Estimated by a model fitted to DFT

compound & symmetry & case & theory & result \\
\hline
baddeleyite-type hafnia & - & copper-lithium pair (Cu_i–Li_i) & estimated HSE06 & E_b (positive = bound) for Cu_i⁺ + Li_i⁺ ⇌ (Cu_i–Li_i)²⁺ 0.01 eV \\
4H-silicon carbide & P63mc & palladium-antimony pair (Pd_C–Sb_C) & ML-HSE06 & E_b (positive = bound) for Pd_C⁺ + Sb_C⁺ ⇌ (Pd_C–Sb_C)²⁺ -0.09 eV \\